Crystal	Functional	Valence offset (film less substrate) [eV]
orthorhombic In4Se3(100)/orthorhombic Ag2SeO4(011) heterostructure	ML-r2SCAN+rVV10 with HSE06 band edges	1.65
cubic CdS(110)/orthorhombic SiS2(010) heterostructure	ML-r2SCAN+rVV10 with HSE06 band edges	0.47